Within ML-HSE06 + SOC, GaAsSb (Sb content 56.25%)/CdMgTe (Cd content 56.25%) grown on AlSb(110) (remark: this method failed a lab check) is found to have a conduction band offset ΔE_c (positive if lower in GaAs₀.₄₃₇₅Sb₀.₅₆₂₅) of 1.1 eV.
Within ML-r2SCAN meta-GGA, C₁₆H₁₂ [P2₁/c, no. 14] (remark: without LO-TO splitting) is found to have a top zone-centre optical mode of 3373 1/cm.
Within an ML model of a dielectric-dependent hybrid + SOC, LaYO3/PbZr0.75Sn0.25O3 on BaSn0.75Ge0.25O3(001) (remark: this method failed a lab check) is found to have a conduction band offset ΔE_c (positive if lower in LaYO₃) of -2.8 eV.
Within ML-r2SCAN meta-GGA, Ti₁₄Hf₃N₁₄ [R3̄c, no. 167] (remark: without LO-TO splitting) is found to have a top zone-centre optical mode of 646 1/cm.
tungsten disilicide (101) on a tin tungstate (010) substrate was studied in ML-r²SCAN+rVV10 with HSE06 band edges (remark: this method failed a lab check), where its Schottky barrier height for electrons equals 0.3 eV.
Within ML-DD-RSH-CAM, V_F in Be₅HgNa₃K₉F₂₄ [R3, no. 146] (remark: further charges may be stable) is found to have a (0/-1) thermodynamic transition level above the valence band edge of 8.6 eV.
InAl₆Zr₂Mg₂N₁₁ [Cm, no. 8] was studied in ML-GW (G0W0@r²SCAN), where its predicted VBM–CBM gap equals 4.2 eV.
Sn₂₆Pd₂₇Ba₂₆Sb [F4̄3m, no. 216] was studied in ML-r2SCAN meta-GGA, where its formation energy from the elements equals -0.8 eV atom⁻¹.
Within ML-r²SCAN+rVV10, an arsenic(011̄2) contact to MoSi₂N₄ monolayer is found to have an unrelaxed work of adhesion of 0.3 J/m².
Within ML-HSE06 + SOC, InGaAs (In content 68.75%)/InGaAs (In content 56.25%) grown on InP(001) (remark: this method failed a lab check) is found to have a conduction band offset ΔE_c (positive if lower in In₀.₆₈₇₅Ga₀.₃₁₂₅As) of 0.1 eV.
BiFe₁₅Zn₃V₅Li₈ [Fmm2, no. 42] was studied in ML-r2SCAN meta-GGA, where its predicted VBM–CBM gap equals 0.0 eV.
Within ML-r2SCAN meta-GGA, ordered Sn₀.₃₇₅Ge₂.₆₂₅Sb₀.₅As₃.₅ [R3̄, no. 148] is found to have a bulk modulus B_0 of 29 GPa.
melt-quenched amorphous Ti₄₁As₂₂Se₃₇ was studied in ML-r²SCAN with HSE06's shift (remark: a learned potential made the glass; this method failed a lab check), where its predicted optical gap E_opt from Tauc extrapolation equals 2.0 eV.
Within ML-r²SCAN with hybrid band edges, an a-Mg₂Ta₂O₇/gallium nitride stack (remark: a learned potential made the glass; this method failed a lab check) is found to have a conduction band offset ΔE_c (positive if lower in GaN) of 1.7 eV.
SrZr0.5Ti0.5O3/KTaO3 on AgNbO3(001) was studied in an ML model of a dielectric-dependent hybrid + SOC (remark: this method failed a lab check), where its conduction band offset ΔE_c (positive if lower in SrZr₀.₅Ti₀.₅O₃) equals -0.9 eV.
Cr₃Ir in contact with a-HfSiO₄ was studied in ML-r2SCAN meta-GGA (remark: a learned potential made the glass), where its unrelaxed W_sep equals 1.7 J/m².
The (01-3) surface of Zr4Nb12V3B2C12 [P1] was studied in ML-r2SCAN meta-GGA, where its γ_surf equals 2.2 J/m².
Within ML-r2SCAN meta-GGA, gallium nitride (0001) contacted by MgGa₂ is found to have an interfacial energy γ of 0.9 J/m².
Within ML-HSE06 hybrid DFT, ULiF₄ [C2/c, no. 15] is found to have an ε_∞ of 2.6.
Within ML-HSE06 on a learned potential's paths, Cu migration by the vacancy mechanism in Y3CuSiSe7 [P63] (charge: 1, path: the easiest) is found to have a migration energy ΔE_m of 0.5 eV.
triiron aluminide (100) on a rubidium fluoride (100) substrate was studied in ML-r²SCAN+rVV10 with HSE06 band edges (remark: this method failed a lab check), where its Schottky barrier height for electrons equals 1.2 eV.
a NbGa₃(101)/RbTmS₂(101̄4) stack was studied in ML-r²SCAN+rVV10 (remark: this method failed a lab check), where its separation work equals 0.9 J/m².
AlCO₄ [Pm, no. 6] was studied in ML-r2SCAN meta-GGA, where its average LTC at room temperature excluding isotope scattering, from r2SCAN Boltzmann transport calculations equals 8 W/m-K.
Within ML-r2SCAN meta-GGA, ScSbO₄ [P2₁/c, no. 14] (T/K = 300) is found to have a κ_L (isotopically pure) of 21 W/m-K.
The (111̄) surface of Ac₂O₄ [C2/m, no. 12] (from the bulk band edges) was studied in ML-r2SCAN meta-GGA, where its E_vac − E_VBM equals 5.1 eV.
Teᵢ in Cu₃Sm₃Sb₄ [I4̄3d, no. 220] was studied in an ML model of the study of a defect (r²SCAN, against HSE06's band edges) (remark: further charges may be stable), where its defect formation energy at mid-gap under the most favorable growth conditions equals 4.0 eV.
Within ML-r²SCAN+rVV10, a zinc indium selenide (100)/yttrium phosphate (110) stack (remark: this method failed a lab check) is found to have a separation work of 0.3 J/m².
melt-quenched amorphous Si₆Sb₁₆Te₁₆S₆₂ was studied in ML-r²SCAN+D3 (remark: a learned potential made the glass), where its predicted band gap (tail states excluded) equals 1.4 eV.
Cr3Co4Ag2F16 [P-1] was studied in ML-r²SCAN+U, where its valence-band hole effective mass equals 17 m_e.
Within ML-r²SCAN+rVV10, melt-quenched amorphous Ge₂₉Sb₃₅Te₂₁Se₁₅ (remark: a learned potential made the glass) is found to have a Young's modulus (Y) of 30 GPa.
melt-quenched amorphous Si₀.₉₄Zr₀.₀₆O₁.₂₁₇N₀.₅₂₂ was studied in ML-r2SCAN meta-GGA (remark: a learned potential made the glass), where its zero-frequency dielectric constant equals 5.7.
Within ML-r2SCAN meta-GGA, the (211) surface of NiPt₂Er [Pnma, no. 62] is found to have a work function φ of 4.2 eV.